Predictions of a model fitted to DFT for materials that may not exist:

crystal & symmetry & theory & incompressibility [GPa] \\
\hline
Fe3Ga2Al & P-3m1 & ML-r2SCAN meta-GGA & 127 \\